Surrogate-model predictions (not calculations)

## beryllium titanate in R$\bar{3}$
ML-DFT (r2SCAN) results
electronic permittivity: 5.01

## CsBS$_{2}$ in I$\bar{4}$2d
ML-DFT (r2SCAN) results
electronic permittivity by r2SCAN: 4.32

## SrCa$_{2}$Mo$_{3}$O$_{12}$ in R32
ML-hybrid DFT (HSE06) results
electronic permittivity: 3.04

## LiAs$_{3}$O$_{8}$ in P2$_{1}$/c
ML-r2SCANh results
electronic permittivity: 3.79

## CuZn2InS4 in I-42m
ML-hybrid DFT (HSE06) results
electronic permittivity: 5.78

## Tl$_{2}$CS$_{2}$N in P2$_{1}$/c
ML-hybrid DFT (HSE06) results
electronic permittivity: 5.77

## Ce2Mo2O7 in P213
ML-hybrid DFT (HSE06) results
electronic permittivity: 6.24

## manganese tetrafluoride in P4$_{2}$/mnm
ML-hybrid DFT (HSE06) results
electronic permittivity: 2.77

## MgZn$_{7}$Te$_{8}$O$_{32}$ in C2
ML-DFT (r2SCAN) results
electronic permittivity: 4.17

## Ba7NaY6MnNbO20 in F222
ML-hybrid DFT (HSE06) results
electronic permittivity: 3.83

## RbCu$_{2}$VS$_{4}$ in Cccm
ML-DFT (r2SCAN) results
electronic permittivity: 5.44

## Nb$_{3}$Al$_{3}$In$_{2}$O$_{16}$ in P1
ML-r2SCAN+U and HSE06 results
electronic permittivity: 4.14

## K$_{2}$U$_{3}$Te$_{4}$O$_{18}$ in P2$_{1}$3
ML-hybrid DFT (HSE06) results
electronic permittivity: 3.68

## LaYLu$_{6}$O$_{12}$ in Ia$\bar{3}$
ML-DFT (r2SCAN) results
electronic permittivity: 3.89

## CsKCa$_{2}$As$_{2}$ in P4mm
ML-DFT (r2SCAN) results
electronic permittivity by r2SCAN: 5.37

## PtAlNbO$_{6}$ in P2$_{1}$
ML-DFT (r2SCAN) results
electronic permittivity: 6.48

## Cu$_{2}$FeAlRh$_{2}$O$_{7}$ in R3m
ML-r2SCAN and HSE06 results
electronic permittivity: 6.59

## Y$_{7}$Ge$_{2}$AtO$_{13}$ in R$\bar{3}$
ML-hybrid DFT (HSE06) results
electronic permittivity: 4.03

## Na7Al(CO3)2(HCO3)2F4 in P-1
ML-DFT (r2SCAN) results
electronic permittivity: 2.12

## RaV$_{2}$O$_{4}$F$_{2}$ in Pnma
ML-hybrid DFT (HSE06) results
electronic permittivity: 3.38

## Na8Al6Si6O24S in P23
ML-hybrid DFT (HSE06) results
electronic permittivity: 2.22

## Ca$_{3}$B$_{7}$O$_{13}$Cl in F$\bar{4}$3c
ML-r2SCAN+U and HSE06 results
electronic permittivity: 2.79

## K$_{4}$As$_{2}$O$_{7}$ in C2/c
ML-DFT (r2SCAN) results
electronic permittivity: 2.46

## CaAs$_{2}$O$_{6}$ in Cmcm
ML-DFT (r2SCAN) results
electronic permittivity by r2SCAN: 3.68